Estimates for ideal, clean interfaces

Compound	Method	Remark	Work of separation [J/m²]
film of V3B4(112) on TiO2(101) [I41/amd]	surrogate r2SCAN+rVV10	this method failed a lab check: work of separation	1.3
Fm-3m ZrB12(100) on Fm-3m BaS(100)	surrogate r2SCAN+rVV10	this method failed a lab check: work of separation	1.3
film of As2Se3(010) on CsF(100)	surrogate r2SCAN+rVV10	-	0.2
P-3m1 La2O3(0001) on P63/mmc MnTe(10-12)	surrogate r2SCAN+rVV10	-	0.9
Rh(111)/TiO2(001) (brookite type) interface	surrogate r2SCAN+rVV10	this method failed a lab check: a work of adhesion's change between two substrates	1.5
film of YbHg(100) on TiN(100)	surrogate r2SCAN+rVV10	-	1.5
film of Cr3C(001) on CuGaS2(103)	surrogate r2SCAN+rVV10	this method failed a lab check: work of separation	3.4
film of IrO2(100) on SiC(110) [F-43m]	surrogate r2SCAN+rVV10	this method failed a lab check: work of separation	6.4
film of NbAu2(11-20) on Al(100)	surrogate r2SCAN+rVV10	-	3.1
film of FeNi3(110) on RhTe(10-10)	surrogate r2SCAN+rVV10	-	2.4
film of Ru(0001) on MgCu2(111)	surrogate r2SCAN+rVV10	-	4.1
Pm-3m SrTiO3(100) on R-3m Sr2NI(11-20)	surrogate r2SCAN+rVV10	-	1.4
Im-3m Cr(100) on Fm-3m Ni(100)	surrogate r2SCAN+rVV10	-	4.1
film of YIr2(100) on Ti2InN(0001)	surrogate r2SCAN+rVV10	-	4.7
film of Y2BiO2(101) on Ga(100)	surrogate r2SCAN+rVV10	-	1.1
film of TiAl(001) on CoGa3(001)	surrogate r2SCAN+rVV10	-	4.7